# Estimates from a network trained on simulations for real and hypothetical materials (not first-principles results)

Within ML-r2SCAN+rVV10, the zirconium carbide (100)–1L-PdSe2 interface is found to have a work of adhesion W_adh for rigid separation of 1.30 J m⁻².
Within ML-hybrid DFT (HSE06), AgC2N3(100) (space group Cmcm, orthorhombic) (from the bulk band edges) is found to have an ionization potential (IP) of 6.92 eV.
Within ML-DFT (r2SCAN), a (310)-oriented surface of cadmium yttrium oxide (CdY2O4) (space group Fd-3m, cubic) is found to have a surface formation energy of 1.31 J m⁻².
Within ML-r2SCAN+rVV10, silicon disulfide (010) on triclinic HZO(001) [baddeleyite (001)] (remark: this method failed a lab check) is found to have a work of separation (WoS) of 0.39 J m⁻².